Output of a DFT surrogate for real and hypothetical materials (not first-principles results).

When Ir2Ra3O9 in R-3c is calculated with ML-r2SCAN (remark: without LO-TO splitting), the maximum zone-center phonon frequency (no LO-TO splitting) is 741 cm-1.
We ran ML-r²SCAN+rVV10 on GeTe6Au2Se15 in P-1 (remark: without LO-TO splitting) and found that its maximum zone-center phonon frequency (no LO-TO splitting) is 261 cm-1.
When CrNi4LiO6 in C2/m is calculated with ML-r²SCAN+U (remark: without LO-TO splitting), the maximum zone-center phonon frequency (no LO-TO splitting) is 586 cm-1.
When Cs3As3P3N11 in Pnna is calculated with ML-r2SCAN (remark: without LO-TO splitting), the maximum zone-center phonon frequency (no LO-TO splitting) is 1251 cm-1.